Estimates for ideal, clean interfaces

β-Ta2N(10-10) grown on B2 TbMg(100) by surrogate r²SCAN+rVV10 → work of separation 3.2 J/m²
hexagonal Ru(10-11) grown on trigonal IrGe4(10-10) by surrogate r²SCAN+rVV10 → work of separation 3.3 J/m²
Ta-terminated Ta2AlC(0001) (211 MAX structure)/Ta(110) interface by surrogate r²SCAN+rVV10 (remark: this method has passed no lab check, and failed one on pairs that react) → work of separation 5.7 J/m²
P6222 TaGe2(10-11) on Pm-3m PrHg(111) by surrogate r²SCAN+rVV10 → work of separation 2.5 J/m²